Compound & Symmetry & Theory & Remark & Result \\
\hline
Mg$_{0.58}$Al$_{0.42}$O$_{0.519}$N$_{0.46}$ glass & - & ML-r2SCAN with HSE06's shift & a learned potential made the glass; this method failed a lab check & predicted Tauc-plot optical bandgap 3.30 eV \\
1T-NiLi$_2$O$_2$ & - & ML-r2SCAN+U and HSE06 & - & static dielectric constant κ 8.9 \\
Rh$_2$CoS$_4$ & Fd-3m & ML-r2SCAN+rVV10 & - & hole effective mass m$_p$* 1.83 m_0 \\
PdRbCs$_2$F$_6$ & C2/m & ML-r2SCAN+U and HSE06 & - & static dielectric constant κ 6.38 \\